Estimates only: a machine-learned model predicted what each named method would give, and no value below is a calculation or measurement. Some random noise has been added.

When the Cr–C complex (Cr_{Ge}–C_{i}) in zinc-blende SiGe (F-43m, no. 216, an ordered alloy) is treated with estimated DFT-HSE06, the complex binding energy (neutral pair from neutral constituents, positive means attraction) is 2.7 eV.
Checked the estimated DFT-HSE06 binding energy (positive if they attract) (between neutral defects) for silicon on the phosphorus site paired with a gold interstitial defect in GaP and got 0.95 eV.
For α-Ge containing interstitial W attached to a monovacancy with two C substituted in its first shell (remark: all defects neutral), the interstitial-to-cluster binding energy at the estimated DFT-HSE06 level of theory is 5.0 eV.
Next is N on Ge's site next to Pd on Ge's site in diamond-cubic Ge (Fd-3m), where estimated DFT-HSE06 puts the binding energy (positive if they attract) (between neutral defects) at about 1.76 eV.
Using estimated DFT-r2SCAN, we find that the relaxed interfacial work of separation for the CuAu (101)/yttrium hexaboride (111) boundary decorated with 1.2e15 atoms/cm² of Cr (remark: not checked against measurements) is about 2.7 J/m2.
Within estimated DFT-HSE06, the pair binding energy for neutral defects (positive = bound) for the cobalt–tantalum complex (Coᵢ–Taᵢ) in corundum (Al₂O₃) comes to 1.6 eV.
Estimated DFT-r2SCAN | the Fe_i defect at the buried interface of niobium-germanium-covered SiGe (110) (remark: an idealized interface) | segregation energy (dopant energy at the best interface site minus that inside the semiconductor) | -2.3 eV
For a system consisting of an interface holding 2.4 atoms of Mg per square nanometre between platinum (001) and ruthenium dioxide (100) (remark: not checked against measurements), the estimated DFT-r2SCAN impurity-modified work of separation is 1.4 J/m2.
Q: What is the estimated DFT-HSE06 E_bind for neutral defects (positive = bound) for the (Se_Ge + Be_Ge) complex in α-germanium? A: about 2.20 eV.
Evaluating the segregation energy (final minus initial energy as the dopant leaves the semiconductor interior for the best interface site) for the In-on-Si substitution placed at the ZrO1.71N0.19-on-SiGe3 (001) interface (remark: an idealized interface; a learned potential made the glass) with estimated DFT-r2SCAN gives -0.8 eV.
Property: work of separation (relaxed, with the impurity staying on whichever surface gives the lower energy); system: rhodium (111) on baddeleyite-structured hafnium oxide (001) with S impurities at 5.1e14 cm⁻² where the two meet (remark: not checked against measurements); estimated DFT-r2SCAN value: 0.0 J/m2.
For a layer of tantalum (110) on a substrate of Ti-terminated Ti2AlN (0001) with Mn at a dose of 6.5e14 cm^-2 sandwiched between them (remark: this method has passed no lab check, and failed one on pairs that react), the estimated r2SCAN+rVV10 relaxed film-substrate work of separation is about 4.7 J/m2.
